compound & symmetry & theory & E_vac − EF [eV] \\
\hline
Nb6Zr(21-31) & R-3 & ML-r2SCAN & 3.81 \\
MoTe3(130) & Cmcm & ML-r2SCAN+D4 & 4.72 \\